Li4O6PdSn in I4_1/a, no. 88, temperature: 300; ML-DFT-r2SCAN; mean lattice thermal conductivity with one isotope of each element at 300 K by the Boltzmann equation in r2SCAN: 4.7 W/(m K)
AlO6TeY in P-31c, no. 163, at 300 K; ML-DFT-r2SCAN; isotopically pure lattice thermal conductivity: 12.3 W/(m K)
Li2PdO2 in Immm, at 300 K; ML-DFT-r2SCAN; isotopically pure lattice thermal conductivity: 22.6 W/(m K)
CdGaSbSe in R3m; ML-DFT-r2SCAN; mean lattice thermal conductivity with one isotope of each element at 300 K by the Boltzmann equation in r2SCAN: 9.5 W/(m K)
BeCa5Mn11P12Zn in P1, no. 1, temperature: 300; ML-DFT-r2SCAN; mean lattice thermal conductivity with one isotope of each element at 300 K by the Boltzmann equation in r2SCAN: 3.3 W/(m K)
As16Ca11Si9 in P1, no. 1; ML-DFT-r2SCAN; mean lattice thermal conductivity with one isotope of each element at 300 K by the Boltzmann equation in r2SCAN: 2.20 W/(m K)
B7In2O31Ta7 in I4_1/amd, no. 141, at 300 K; ML-DFT-r2SCAN; isotopically pure lattice thermal conductivity: 12.8 W/(m K)
AgBiCl7Gd in P2/c, no. 13, at 300 K; ML-r2SCAN+rVV10; isotopically pure lattice thermal conductivity: 0.51 W/(m K)
SrNb2O3(PO4)2 in R-3c, at 300 K; ML-DFT-r2SCAN; isotopically pure lattice thermal conductivity: 1.69 W/(m K)
FrNaSnSi3As6 in C2/c, temperature: 300; ML-DFT-r2SCAN; mean lattice thermal conductivity with one isotope of each element at 300 K by the Boltzmann equation in r2SCAN: 0.65 W/(m K)
Ge3N4 in P-43m, temperature: 300; ML-DFT-r2SCAN; mean lattice thermal conductivity with one isotope of each element at 300 K by the Boltzmann equation in r2SCAN: 114 W/(m K)
Ce2InNa3S6 in P1, no. 1, at 300 K; ML-DFT-r2SCAN; isotopically pure lattice thermal conductivity: 1.47 W/(m K)
Ge2Li2Se2Te in R-3m, no. 166, at 300 K; ML-r2SCAN+rVV10; isotopically pure lattice thermal conductivity: 1.46 W/(m K)
Ca3Li4N6Si2 in C2/m, no. 12, at 300 K; ML-DFT-r2SCAN; isotopically pure lattice thermal conductivity: 4.3 W/(m K)
As2BaHg2 in I4_1/amd, no. 141, temperature: 300; ML-r2SCAN+rVV10; mean lattice thermal conductivity with one isotope of each element at 300 K by the Boltzmann equation in r2SCAN: 1.33 W/(m K)
Ca5OS4 in I-4, no. 82, temperature: 300; ML-r2SCAN+rVV10; mean lattice thermal conductivity with one isotope of each element at 300 K by the Boltzmann equation in r2SCAN: 5.1 W/(m K)
NbO4Sm in P2, no. 3, at 300 K; ML-DFT-r2SCAN; isotopically pure lattice thermal conductivity: 4.0 W/(m K)
Be2CeH7 in P4_12_12, no. 92, at 300 K; ML-DFT-r2SCAN; isotopically pure lattice thermal conductivity: 5.1 W/(m K)
GdO9Ta3 in P2_1/m, no. 11; ML-DFT-r2SCAN; mean lattice thermal conductivity with one isotope of each element at 300 K by the Boltzmann equation in r2SCAN: 5.3 W/(m K)
ClO3PbV in Pnma, no. 62, at 300 K; ML-r2SCAN+rVV10; isotopically pure lattice thermal conductivity: 1.90 W/(m K)
Be9Ge7P18Sr in R-3, no. 148, at 300 K; ML-r2SCAN+rVV10; isotopically pure lattice thermal conductivity: 7.9 W/(m K)
Cd3Ga2Se8 in C2/m, no. 12, at 300 K; ML-r2SCAN+U; isotopically pure lattice thermal conductivity: 1.15 W/(m K)
Ac2HLiS4Sn in I4_1md, no. 109, at 300 K; ML-DFT-r2SCAN; isotopically pure lattice thermal conductivity: 1.22 W/(m K)
B4Be2GeSc2Se12 in P1, no. 1, at 300 K; ML-r2SCAN+rVV10; isotopically pure lattice thermal conductivity: 2.30 W/(m K)
F2NbO4V in P6_3/mmc, no. 194, at 300 K; ML-DFT-r2SCAN; isotopically pure lattice thermal conductivity: 3.7 W/(m K)
Hg3O6Sc2 in R-3c, no. 167, at 300 K; ML-r2SCAN+rVV10; isotopically pure lattice thermal conductivity: 6.4 W/(m K)
As4Cs2Cu3GaS4Se6 in P2_1/m, no. 11; ML-DFT-r2SCAN; mean lattice thermal conductivity with one isotope of each element at 300 K by the Boltzmann equation in r2SCAN: 0.47 W/(m K)
BaCeS6SrZr in P-1, no. 2; ML-DFT-r2SCAN; mean lattice thermal conductivity with one isotope of each element at 300 K by the Boltzmann equation in r2SCAN: 1.19 W/(m K)
Mo2O16P4Sr in P2_1/c, no. 14, at 300 K; ML-r2SCAN+U; isotopically pure lattice thermal conductivity: 1.40 W/(m K)
N2SiZn in Pna2_1, no. 33; ML-DFT-r2SCAN; mean lattice thermal conductivity with one isotope of each element at 300 K by the Boltzmann equation in r2SCAN: 56 W/(m K)
Ac2NpO6 in Pnnm, no. 58; ML-DFT-r2SCAN; mean lattice thermal conductivity with one isotope of each element at 300 K by the Boltzmann equation in r2SCAN: 4.2 W/(m K)
O14SnTa4Zr in C2, no. 5; ML-DFT-r2SCAN; mean lattice thermal conductivity with one isotope of each element at 300 K by the Boltzmann equation in r2SCAN: 4.1 W/(m K)